# Machine-learning estimates for real and hypothetical materials (not simulated directly)

Q: What does ML-r²SCAN with hybrid band edges give for a-Mg$_{2}$Nb$_{2}$O$_{7}$ in contact with InGaSb$_{2}$ (remark: a learned potential made the glass; this method failed a lab check)?
A: The conduction band offset (CBO, Mg$_{2}$Nb$_{2}$O$_{7}$ relative to InGaSb$_{2}$) is 2.0 eV.

Task: estimate the ML-r²SCAN result for gallium phosphide (110) covered by tantalum disilicide.
Answer: interfacial energy 1.5 J/m2

Task: estimate the ML-HSE06 result for the Ca self-interstitial (Ca$_\text{i}$) in Bi$_{2}$CaS$_{4}$ (space group R32) (remark: further charges may be stable).
Answer: (+1/0) charge transition level above the VBM 1.8 eV

Q: What does ML-r²SCAN give for Ti$_{4}$AsTe$_{5}$ (space group C2/m)?
A: The unscreened plasma frequency is 2.1 eV.